Machine-learning estimates for possibly hypothetical materials:

compound; symmetry; functional; refractive index
Mg2SnHfN4; Pmn21; ML-HSE06; 2.2
CdFe8Si3O16; P63mc; ML-HSE06; 2.0